Surrogate-model predictions

We ran ML-predicted HSE06 on the Cd-on-Si substitution in the first coordination shell of Ti substituting for Hf in hafnon, HfSiO4 and found that its pair binding energy (Cd_Si(-2) + Ti_Hf(-1) → Cd_Si–Ti_Hf(-3)) is -0.42 eV. We ran surrogate HSE06 on S on O's site next to Zn on Ga's site in InGaZnO4 (space group P2/m) (an ordered alloy) and found that its binding energy (positive if they attract) (S_O(+4) + Zn_Ga(-1) → S_O–Zn_Ga(+3)) is 2.57 eV.